Machine-learning estimates, not calculations

ML-r2SCAN+rVV10 predicts that tetragonal MoO2(001)/Nb3Te4(10-10) has a work of separation (WoS) of 1.42 J/m2. ML-r2SCAN+rVV10 gives CuAu(001)/Hf3Si2(110) a work of separation (WoS) of 4.34 J/m2. ML-r2SCAN+rVV10 gives TiAl3(101)/hexagonal BN(0001) (remark: this method failed a lab check: work of separation) a work of separation (WoS) of 0.5 J/m2. ML-r2SCAN+rVV10 predicts that W5Si3(110)/Ni3Si(110) has a work of separation (WoS) of 5.45 J/m2. ML-r2SCAN+rVV10 gives P63/mmc TaS2(0001) on P42/mnm SnO2(101) (remark: this method failed a lab check: work of separation) a work of separation (WoS) of 0.4 J/m2. ML-r2SCAN+rVV10 predicts that Ni2In3(10-10)/Nb3Sn(100) has a work of separation (WoS) of 3.46 J/m2. ML-r2SCAN+rVV10 gives I4/mmm In(101) on C2/m Ga4GeO8(20-1) (remark: this method failed a lab check: work of separation) a work of separation (WoS) of 0.62 J/m2. ML-r2SCAN+rVV10 predicts that PtTe2(0001)/Co2MnGe(111) has a work of separation (WoS) of 2.32 J/m2. ML-r2SCAN+rVV10 predicts that tetragonal YSi2(103)/La2O2Te(103) (remark: this method failed a lab check: work of separation) has a work of separation (WoS) of 1.1 J/m2. ML-r2SCAN+rVV10 gives TaSe3(001)/BiGaO3(010) (remark: this method failed a lab check: work of separation) a work of separation (WoS) of 0.32 J/m2. ML-r2SCAN+rVV10 gives Fd-3m YPt2(110) on R-3m Cs2O(0001) (remark: this method failed a lab check: work of separation) a work of separation (WoS) of 0.46 J/m2. ML-r2SCAN+rVV10 predicts that ScGe(001)/VRh3(100) has a work of separation (WoS) of 3.59 J/m2. ML-r2SCAN+rVV10 gives SmRh(110)/RbDyO2(0001) (remark: this method failed a lab check: work of separation) a work of separation (WoS) of 0.28 J/m2. ML-r2SCAN+rVV10 predicts that MgSiAs2(101)/KTaO3(110) has a work of separation (WoS) of 1.24 J/m2. ML-r2SCAN+rVV10 gives K(111)/Ag3AsS4(010) (remark: this method failed a lab check: work of separation) a work of separation (WoS) of 1.5 J/m2. ML-r2SCAN+rVV10 predicts that Pd(001) deposited on V2O5(001) (shcherbinaite structure) (remark: this method failed a lab check: a work of adhesion's change between two substrates) has an interfacial cleavage energy of 0.98 J/m2. ML-r2SCAN+rVV10 predicts that Pm-3m UO3(100) on I4/mmm Ba3In2O6(001) has a work of separation (WoS) of 1.35 J/m2. ML-r2SCAN+rVV10 predicts that Sr(10-11)/MgTe(10-10) (remark: this method failed a lab check: work of separation) has a work of separation (WoS) of 0.79 J/m2. ML-r2SCAN+rVV10 predicts that fcc Co(111)/Si(111) (remark: this method failed a lab check: work of separation) has a work of separation (WoS) of 3.48 J/m2. ML-r2SCAN+rVV10 predicts that ThN(100)/Pb(100) has a work of separation (WoS) of 1.51 J/m2. ML-r2SCAN+rVV10 gives Pd(100)/RbO(011) (remark: this method failed a lab check: work of separation) a work of separation (WoS) of 0.59 J/m2. ML-r2SCAN+rVV10 predicts that Sr3SiO(010)/TaON(100) has a work of separation (WoS) of 1.99 J/m2. ML-r2SCAN+rVV10 predicts that P6422 TaSi2(10-10) on P-3m1 SiTe2(10-10) has a work of separation (WoS) of 2.1 J/m2. ML-r2SCAN+rVV10 predicts that SrGa4(103)/V2GaC(10-10) has a work of separation (WoS) of 1.5 J/m2. ML-r2SCAN+rVV10 gives As(0001)/Ca3AsN(100) (remark: this method failed a lab check: work of separation) a work of separation (WoS) of 0.68 J/m2. ML-r2SCAN+rVV10 predicts that Fm-3m Th(111) on I4/mmm Th2N2Te(101) (remark: this method failed a lab check: work of separation) has a work of separation (WoS) of 1.45 J/m2. ML-r2SCAN+rVV10 predicts that Hf2S(0001)/Na3As(10-10) (remark: this method failed a lab check: work of separation) has a work of separation (WoS) of 1.27 J/m2. ML-r2SCAN+rVV10 predicts that bcc W(100)/Pd3Sn(100) has a work of separation (WoS) of 4.67 J/m2. ML-r2SCAN+rVV10 predicts that MgRh2O4(100)/Cu3TaTe4(100) has a work of separation (WoS) of 1.41 J/m2. ML-r2SCAN+rVV10 gives Pnma Pt3Ge2(001) on P63mc ZnS(10-10) [4H polytype] (remark: this method failed a lab check: work of separation) a work of separation (WoS) of 0.94 J/m2. ML-r2SCAN+rVV10 predicts that Pm-3m YbIn(110) on C2/m Nb6C5(11-1) has a work of separation (WoS) of 2.88 J/m2. ML-r2SCAN+rVV10 predicts that WC(10-10)/SiSe2(110) (remark: this method failed a lab check: work of separation) has a work of separation (WoS) of 0.35 J/m2.